Ag₆Ge₂Sb (Cmcm) by ML-r²SCAN → reflectance at the dip 59.2 %
cesium gadolinium scandium sulfide Cs₂Gd₂Sc₂S (I4/mmm) by ML-r2SCAN+rVV10 → reflectance at the dip 32.9 %